Estimates for ideal, clean interfaces

We ran ML-estimated r2SCAN+rVV10 on the interface between Ca(001) and LaOCl(001) (remark: this method failed a lab check: a work of adhesion's change between two substrates) and found that its work of separation is 0.45 J/m².

We ran ML-estimated r2SCAN+rVV10 on Im-3m K(100) on F-43m GaP(110) (remark: this method failed a lab check: work of separation) and found that its work of separation is 0.84 J/m².

When Cr<sub>3</sub>Si(100) on a hexagonal BN(0001) substrate is calculated with ML-estimated r2SCAN+rVV10 (remark: this method failed a lab check: work of separation), the work of separation is 0.6 J/m².

When the interface between Pd(111) and NbB(010) is calculated with ML-estimated r2SCAN+rVV10 (remark: this method has passed no lab check, and failed one on pairs that react), the work of separation is 4.94 J/m².